Properties predicted by machine learning for real and hypothetical materials

With ML-r2SCAN meta-GGA, we obtain for tetragonal SnAl<sub>2</sub>CaN<sub>4</sub> (I-42m) (remark: without LO-TO splitting) a highest phonon wavenumber at q = 0 (without LO–TO splitting) of 725 cm^-1.